# Machine-learning estimates for real and hypothetical materials

Crystal, Space group, System, Theory, Remark, Result
CeRb3F7, Cm, -, ML-r2SCAN, -, average electron effective mass 48 m_e
Sc3Y3Sr4Ba2S15, Cmc2_1, -, ML-r2SCAN+rVV10, -, hole effective mass 1.2 m_e
IrGd3O6, R-3, "V_{O}^×, oxygen-rich environment", ML-r2SCAN, -, energy of formation 4.5 eV
Al4Ge2C5, P1, -, ML-r2SCAN, -, predicted bandgap energy 1.8 eV
amorphous Ti40Si38Nb22 oxide, -, -, ML-r2SCAN+rVV10, a learned potential made the glass, density ρ 3.3 g/cm³
amorphous Ti0.9Lu0.1O1.95 on 4H-SiC, -, -, ML-r2SCAN with hybrid band edges, a learned potential made the glass; this method failed a lab check, electron barrier height -0.4 eV
BaSc2Si3O10, P21/m, interstitial O, ML-r2SCAN with HSE06 band edges, further charges may be stable, E(+1/0) - E_VBM 1.2 eV
RbCrBr3, Pmn21, -, ML-r2SCAN+U+rVV10, -, average electron effective mass 5 m_e